Surrogate-model predictions

orthorhombic TiGe2 (111) covered by fcc Ag (111) was studied in ML-r2SCAN+rVV10, where its W_sep equals 1.5 J m-2.

orthorhombic BaPd (010) covered by L10 MnPt (101) was studied in ML-r2SCAN+rVV10, where its W_sep equals 1.57 J m-2.

Within ML-r2SCAN+rVV10, monoclinic CoGe (110) covered by fcc Al (111) is found to have a W_sep of 3.37 J m-2.

Within ML-r2SCAN+rVV10, cubic antiperovskite Ca3PN (110) covered by orthorhombic YSi (010) (remark: this method failed a lab check: work of separation) is found to have a W_sep of 1.28 J m-2.

Within ML-r2SCAN+rVV10, zircon-type CaCrO4 (101) covered by rhombohedral RbTbS2 (10-14) is found to have a W_sep of 0.62 J m-2.

Within ML-r2SCAN+rVV10, Pnma SrZnO2(100) on R-3m RbLuO2(0001) is found to have a W_sep of 1.32 J m-2.

Within ML-r2SCAN+rVV10, cubic ErSb (100) covered by fcc Th (100) is found to have a W_sep of 1.89 J m-2.

Within ML-r2SCAN+rVV10, I4/mcm Ta2Si(101) on P31c Ge3N4(10-10) (remark: this method failed a lab check: work of separation) is found to have a W_sep of 4.14 J m-2.

I4/mmm Y2BiO2(103) on P63/mmc WB2(0001) was studied in ML-r2SCAN+rVV10, where its W_sep equals 2.38 J m-2.

Within ML-r2SCAN+rVV10, fcc Al (110) covered by orthorhombic PtGe2 (110) is found to have a W_sep of 1.92 J m-2.

Within ML-r2SCAN+rVV10, Ir (001) deposited on YB-terminated aluminium diboride-structured YB2 (11−21) (remark: this method has passed no lab check, and failed one on pairs that react) is found to have a W_sep of 5.07 J m-2.

rhombohedral Bi2Se3 (0001) covered by hexagonal Y5Ge3 (0001) was studied in ML-r2SCAN+rVV10 (remark: this method failed a lab check: work of separation), where its W_sep equals 2.48 J m-2.

tetragonal BaO2 (001) covered by antifluorite Ir2P (110) was studied in ML-r2SCAN+rVV10 (remark: this method failed a lab check: work of separation), where its W_sep equals 1.48 J m-2.

Within ML-r2SCAN+rVV10, L21 Co2FeAl (110) covered by rock-salt ThSe (100) is found to have a W_sep of 2.59 J m-2.

Within ML-r2SCAN+rVV10, cubic LaSb (100) covered by tetragonal CuAu (110) is found to have a W_sep of 1.66 J m-2.

Within ML-r2SCAN+rVV10, rhombohedral IrF3 (10-14) covered by cubic ZrO2 (110) is found to have a W_sep of 3.3 J m-2.

Pm-3m NdZn(110) on Fd-3m LuIr2(110) was studied in ML-r2SCAN+rVV10, where its W_sep equals 3.74 J m-2.

tetragonal ZrO2 (001) covered by tetragonal MnGa (001) was studied in ML-r2SCAN+rVV10 (remark: this method failed a lab check: work of separation), where its W_sep equals 1.84 J m-2.

Within ML-r2SCAN+rVV10, L12 Ni3Si (111) covered by hexagonal TaSi2 (0001) is found to have a W_sep of 5.02 J m-2.

P63/mmc Ru2B3(10-12) on Pm-3m PrCd(100) was studied in ML-r2SCAN+rVV10, where its W_sep equals 3.57 J m-2.

Within ML-r2SCAN+rVV10, In (101) deposited on scheelite-structured CaWO4 (001) (remark: this method failed a lab check: a work of adhesion's change between two substrates) is found to have a W_sep of 0.36 J m-2.

Within ML-r2SCAN+rVV10, cubic V3Si (100) covered by cubic ScSe (100) is found to have a W_sep of 1.87 J m-2.

Within ML-r2SCAN+rVV10, rhombohedral NaYS2 (0001) covered by zinc-blende BeTe (111)A is found to have a W_sep of 0.67 J m-2.

WC-type MoP (10-11) covered by cubic La (111) was studied in ML-r2SCAN+rVV10, where its W_sep equals 3.21 J m-2.